Estimated by a model fitted to DFT

I4/mmm NbGa3(001) on Cmc21 Ca3Ti2O7(100) by surrogate r2SCAN+rVV10 (remark: this method failed a lab check: work of separation) → work of separation W_sep 1.65 J m-2
ScSi(010) (Cmcm) grown on CuAlSe2(110) (I-42d) by surrogate r2SCAN+rVV10 (remark: this method failed a lab check: work of separation) → work of separation W_sep 1.36 J m-2
Ni2Si(101) (Pnma) grown on Cr2AlC(0001) (P63/mmc) by surrogate r2SCAN+rVV10 → work of separation W_sep 4.76 J m-2
TmIn3(110) (Pm-3m) grown on Cu(111) (Fm-3m) by surrogate r2SCAN+rVV10 → work of separation W_sep 2.33 J m-2